Predictions of a model fitted to DFT:

According to ML-r2SCAN+rVV10, amorphous Hf86Mg10Al4 oxynitride with 79% N (remark: a learned potential made the glass) has a mass density ρm of 9.61 g/cm3.